# Output of a DFT surrogate for known or invented materials

compound & symmetry & theory & result \\
\hline
Mo3O4(TaO4)3 & P-1 & ML-r2SCAN+U shifted to the HSE06 gap & refractive index at 589 nm 2.20 \\
orthorhombic CuGeW & Pnma & ML-DFT-r2SCAN & cohesive energy 4.99 eV/atom \\